Values estimated by a neural network for real and hypothetical materials (not simulated directly).

## Ti4GaP3 in P2/c, (121) surface
ML-r2SCAN results
work function: 4.25 eV

## La–Si–Y–O glass (24.4 at.% La, 9.5 at.% Si, 4.2 at.% Y and 61.9 at.% O)
an ML model of a learned potential results
mass density ρ_m: 5.35 g/cm3

## Ag2In2Nb7 in Immm
ML-r2SCAN results
formation enthalpy: 0.04 eV per atom

## TbNiAs2 in Pnma
ML-r2SCAN results
plasma frequency: 3.11 eV

## AlFe2Re in P4/mmm
ML-r2SCAN results
bulk modulus B_0: 182 GPa

## O4SrY2 in Cmcm
ML-r2SCAN results
total (electronic + ionic) dielectric constant: 18.1

## PPdY in Pnma, neutral yttrium-site vacancy (VY), yttrium chemical potential at its upper limit
ML-r2SCAN results
defect formation energy: 3.90 eV

## Te2AlB2 in P-6m2
ML-r2SCAN results
shear modulus μ: 21.5 GPa

## KLiPtCl6 in P312, (0001) surface
ML-r²SCAN+rVV10 results
ionization energy: 5.99 eV

## K in the Pt matrix (T = 700 K)
ML-r2SCAN results
Gibbs free energy of grain boundary segregation: -1.28 eV

## C in the Rh matrix (T = 900 K)
ML-r2SCAN results
Gibbs free energy of grain boundary segregation: -0.72 eV

## GaCuGe24Si32P6 in P1
ML-r2SCAN results
shear modulus μ: 60 GPa

## In0.25Ga0.75As0.1875Sb0.8125/InxAl1−xAs (x = 0.625) on a (001) GaSb substrate
ML-HSE06 + SOC results
remark: this method failed a lab check
valence-band edge of In0.25Ga0.75As0.1875Sb0.8125 above that of In0.625Al0.375As: 0.60 eV

## AlPtSSc2 in P4/nmm
ML-r²SCAN+rVV10 results
bulk modulus B_0: 113 GPa

## La (001)/TiSi (210) (FeB structure) interface
ML-r²SCAN+rVV10 results
remark: this method failed a lab check
interface separation energy: 2.31 J/m2

## SrSnO3/BiAlxSc1−xO3 (x = 0.25) on a (001) KTaO3 substrate
an ML model of a dielectric-dependent hybrid + SOC results
remark: this method failed a lab check
conduction-band edge of BiAl0.25Sc0.75O3 above that of SrSnO3: 0.42 eV